Machine-learning estimates, not calculations

ML-r2SCAN gives substitutional K on the Ag sublattice diffusing with a Ag vacancy in Ag (fcc) a hopping barrier for long-range diffusion of 1.38 eV.